formula	space group	functional	refractive index anisotropy (Δn)
BiYF₆	No. 148	ML-r²SCAN+U and HSE06	0.012
Hf₃BiRh₃O₁₂	No. 12	ML-r²SCANh, of the electrons alone, at long wavelengths	0.136
PdBr2	C2/m	ML-r²SCAN+rVV10 and HSE06	0.779
NaCeO₂	No. 141	ML-HSE06	0.027